Formula & Space group & Functional & Universal anisotropy index A^U \\
\hline
CaYNi5Si2 & P4/mmm & ML-r²SCAN & 0.9 \\
EuCu6PRuRh2F17 & P4mm & ML-r²SCAN & 1.6 \\
dicalcium nitride & P$\bar{3}$m1 & ML-r²SCAN & 16 \\
ScAuZnAl & F$\bar{4}$3m & ML-r²SCAN & 2.3 \\
ScNi$_{4}$Zn & F$\bar{4}$3m & ML-r²SCAN & 0.17 \\
Pt$_{3}$TiCo$_{4}$ & Pmmm & ML-r²SCAN & 0.9 \\
Zr$_{2}$CuC & Cmcm & ML-r²SCAN & 1.8 \\
Sc$_{2}$RhHf & P6$_{3}$/mmc & ML-r²SCAN & 0.22 \\
CrTa$_{2}$S$_{6}$ & P$\bar{3}$1m & ML-r²SCAN & 4 \\
Cd$_{3}$Mo$_{2}$Ir$_{3}$Pt$_{5}$Au & F$\bar{4}$3m & ML-r²SCAN & 0.3 \\
YScTa$_{2}$Be$_{4}$Ge$_{4}$ & P4mm & ML-r²SCAN & 0.3 \\
CaFe$_{2}$C$_{2}$ & Fddd & ML-r²SCAN & 0.5 \\
Ca$_{2}$RhGe & Amm2 & ML-r²SCAN & 0.9 \\
Ba$_{5}$ZrPdRuO$_{11}$ & P3m1 & ML-r²SCAN & 0.4 \\
Mg$_{2}$Cu$_{3}$Ge$_{2}$ & R$\bar{3}$m & ML-r²SCAN & 1.7 \\
SrGe$_{2}$P$_{2}$ & P4$_{2}$mc & ML-r²SCAN & 0.5 \\